Machine-learning estimates, not calculations

Cd(0001) on O-terminated PtCoO2(0001) was studied in estimated r2SCAN+rVV10 (remark: this method has passed no lab check, and failed one on pairs that react), where its reversible work per unit area to separate the interface into two free surfaces equals 2.4 J/m².
MAX-phase V2GaC(0001) with a fcc Ag(110) overlayer was studied in estimated r2SCAN+rVV10, where its work per unit area to separate the interface into two free surfaces equals 3 J/m².
SiC(111)A [F-43m] with a hexagonal Cd(10-10) overlayer was studied in estimated r2SCAN+rVV10 (remark: this method failed a lab check: work of separation), where its work per unit area to separate the interface into two free surfaces equals 2.1 J/m².
Within estimated r2SCAN+rVV10, fcc Ni(100) with a hexagonal NbB2(10-11) overlayer is found to have a work per unit area to separate the interface into two free surfaces of 4 J/m².
Within estimated r2SCAN+rVV10, Fd-3m NdPt2(100) on P63/mmc Mg(0001) is found to have a work per unit area to separate the interface into two free surfaces of 2.4 J/m².
Within estimated r2SCAN+rVV10, Sr(001) on NbO(110) (remark: this method has passed no lab check, and failed one on pairs that react) is found to have a reversible work per unit area to separate the interface into two free surfaces of 1.7 J/m².
Within estimated r2SCAN+rVV10, cubic PbS(100) with a tetragonal SrS2(001) overlayer is found to have a work per unit area to separate the interface into two free surfaces of 0.4 J/m².
orthorhombic Cu3Ge(100) with a hexagonal TaS2(0001) overlayer was studied in estimated r2SCAN+rVV10, where its work per unit area to separate the interface into two free surfaces equals 1 J/m².
rhombohedral GaF3(10-14) with a rhombohedral CuAlO2(11-20) overlayer was studied in estimated r2SCAN+rVV10, where its work per unit area to separate the interface into two free surfaces equals 1.4 J/m².
tetragonal ZnP2(001) with a cubic LuPd(110) overlayer was studied in estimated r2SCAN+rVV10 (remark: this method failed a lab check: work of separation), where its work per unit area to separate the interface into two free surfaces equals 1.8 J/m².
P4/nmm AcOCl(001) on P42/mnm TiO2(100) was studied in estimated r2SCAN+rVV10, where its work per unit area to separate the interface into two free surfaces equals 0.5 J/m².
hexagonal K3Bi(10-11) with a CaCu5-type YCo5(10-10) overlayer was studied in estimated r2SCAN+rVV10 (remark: this method failed a lab check: work of separation), where its work per unit area to separate the interface into two free surfaces equals 1.3 J/m².
tetragonal FePd(001) with a hexagonal Mg(0001) overlayer was studied in estimated r2SCAN+rVV10, where its work per unit area to separate the interface into two free surfaces equals 3 J/m².
Within estimated r2SCAN+rVV10, cubic CsCl(100) with a hexagonal MoN(10-10) overlayer (remark: this method failed a lab check: work of separation) is found to have a work per unit area to separate the interface into two free surfaces of 1 J/m².
hexagonal AlN(11-20) with a tetragonal HfSiS(001) overlayer was studied in estimated r2SCAN+rVV10 (remark: this method failed a lab check: work of separation), where its work per unit area to separate the interface into two free surfaces equals 0.4 J/m².
Within estimated r2SCAN+rVV10, Cu3Au(111) on CaWO4(001) (scheelite structure) (remark: this method failed a lab check: a work of adhesion's change between two substrates) is found to have a reversible work per unit area to separate the interface into two free surfaces of 0.5 J/m².